According to ML-r2SCAN+rVV10, Nb$_{2}$O$_{5}$–Al$_{2}$O$_{3}$ glass (69 mol% Nb$_{2}$O$_{5}$, 31 mol% Al$_{2}$O$_{3}$) (remark: a learned potential made the glass) has a mass density (ρ) of 4.0 g/cm^3.
At the ML-r2SCAN+rVV10 level, Nb$_{0.56}$Mg$_{0.33}$Ba$_{0.11}$O$_{0.81}$N$_{0.69}$ glass (remark: a learned potential made the glass) shows a mass density (ρ) of 4.8 g/cm^3.
At the ML-DFT (r2SCAN) level, Fe$_{45}$Hf$_{14}$Zr$_{11}$B$_{30}$ glass (at.%) (remark: a learned potential made the glass) shows a mass density (ρ) of 8.5 g/cm^3.
According to ML-r2SCAN+rVV10, Lu$_{2}$O$_{3}$–P$_{2}$O$_{5}$ glass (53 mol% Lu$_{2}$O$_{3}$, 47 mol% P$_{2}$O$_{5}$) (remark: a learned potential made the glass) has a mass density (ρ) of 5.9 g/cm^3.
According to ML-r2SCAN+rVV10, SnO$_{2}$–ZnO–GeO$_{2}$ glass (62 mol% SnO$_{2}$, 21 mol% ZnO, 17 mol% GeO$_{2}$) (remark: a learned potential made the glass) has a mass density (ρ) of 6.1 g/cm^3.
According to ML-r2SCAN+rVV10, amorphous Zn77In12Si11 oxide (remark: a learned potential made the glass) has a mass density (ρ) of 5.3 g/cm^3.
According to ML-r2SCAN+rVV10, Te$_{77}$S$_{23}$ glass (at.%) (remark: a learned potential made the glass) has a mass density (ρ) of 5.2 g/cm^3.
According to ML-DFT (r2SCAN), Nb$_{34}$Zr$_{24}$Ge$_{28}$P$_{14}$ glass (at.%) (remark: a learned potential made the glass) has a mass density (ρ) of 6.9 g/cm^3.
At the ML-r2SCAN+rVV10 level, In$_{2}$O$_{3}$-SnO$_{2}$-Ga$_{2}$O$_{3}$ glass (molar ratio 72.3:21.4:6.2) (remark: a learned potential made the glass) shows a mass density (ρ) of 6.8 g/cm^3.
At the ML-r2SCAN+rVV10 level, Nb$_{2}$O$_{5}$–HfO$_{2}$–TiO$_{2}$–SiO$_{2}$ glass (41.8 mol% Nb$_{2}$O$_{5}$, 35.5 mol% HfO$_{2}$, 11.3 mol% TiO$_{2}$, 11.3 mol% SiO$_{2}$) (remark: a learned potential made the glass) shows a mass density (ρ) of 5.2 g/cm^3.
According to ML-DFT (r2SCAN), Ni$_{10}$B$_{59}$N$_{31}$ glass (at.%) (remark: a learned potential made the glass) has a mass density (ρ) of 3.8 g/cm^3.
At the ML-r2SCAN+rVV10 level, Nb$_{71}$Sb$_{11}$Se$_{18}$ glass (at.%) (remark: a learned potential made the glass) shows a mass density (ρ) of 7.7 g/cm^3.
At the ML-r2SCAN+rVV10 level, amorphous Ag14Nb3Te80S3 (remark: a learned potential made the glass) shows a mass density (ρ) of 6.2 g/cm^3.
At the ML-r2SCAN+rVV10 level, Ge$_{35}$Sb$_{7}$Se$_{42}$S$_{16}$ glass (at.%) (remark: a learned potential made the glass) shows a mass density (ρ) of 4.3 g/cm^3.
According to ML-r2SCAN+rVV10, amorphous La88Ag12 oxide (remark: a learned potential made the glass) has a mass density (ρ) of 6.3 g/cm^3.
At the ML-r2SCAN+rVV10 level, HfO$_{2}$-ZrO$_{2}$-TiO$_{2}$ glass (molar ratio 53:30:17) (remark: a learned potential made the glass) shows a mass density (ρ) of 7.4 g/cm^3.